| formula | symmetry | system | theory | remark | result |
|---|---|---|---|---|---|
| CoMnO4 (cobalt manganese oxide) | C2/m, monoclinic | - | ML-r²SCAN+U and HSE06 | - | electronic permittivity 7.1 |
| discandium carbide (01-11) (P-3m1) contact on LiC(101) (Immm) | - | - | ML-r²SCAN+rVV10 with HSE06 band edges | this method failed a lab check | electron barrier 0.4 eV |
| Rb6AsP | P-6m2, hexagonal | at 300 kelvin | ML-r2SCAN | - | isotopically pure lattice thermal conductivity 0.5 W/(m K) |
| a-Sm2S3/silicon heterojunction | - | - | ML-r²SCAN with hybrid band edges | a learned potential made the glass; this method failed a lab check; 4f levels left out | electron barrier 1.0 eV |
| SrCdB2O5 (110) | C2/c, monoclinic | from the bulk band edges | ML-HSE06 | - | ionization potential 7.0 eV |
| Sr2Ti6O13 (strontium titanium oxide) | C2/m, monoclinic | - | ML-r²SCAN+U+rVV10 | - | bulk modulus 140 GPa |
| Cd2HgS3 (cadmium mercury sulfide) | Cmc2_1, orthorhombic | (010) slab | ML-r2SCAN | - | ionization potential 6.1 eV |
| BaCd2Se3 | Immm | (011) surface, from the bulk band edges | ML-r²SCAN+rVV10 | - | ionization potential 4.6 eV |
| amorphous 56.2Al2O3·25GeO2·18.8HfO2 | - | - | ML-r²SCAN+rVV10 | a learned potential made the glass | formation energy -3.0 eV/atom |
| Sr2Ga4RhAuN3 | P-3, trigonal | - | ML-r2SCAN | - | plasma frequency 3.1 eV |
| CaTl on top of a-Al2O3, with 4.5 O/nm² at the interface | - | - | ML-r2SCAN | a learned potential made the glass; this method failed a lab check | effective work function 3.7 eV |
| Ti2CCl2 contact to 1L titanium trisulfide | - | - | ML-r²SCAN+rVV10 | - | unrelaxed work of separation 0.3 J/m² |
| yttrium orthoferrite (110) (Pnma) on a Ti3Se4(10-10) (P6_3/m) substrate | - | - | ML-r²SCAN+rVV10 | this method failed a lab check | work of separation 2.1 J/m² |
| Sr2Mg3F10 (strontium magnesium fluoride) | C2/m, monoclinic | - | ML-r2SCAN | without LO-TO splitting | top optical phonon 541 cm⁻¹ |
| intermetallic Gd6Co2Ga | Immm, orthorhombic | - | ML-r2SCAN | - | shear modulus 25 GPa |
| largely disordered Al on amorphous ZrO2 | - | - | ML-r2SCAN | a learned potential made the glass; this method failed a lab check | effective work function 3.6 eV |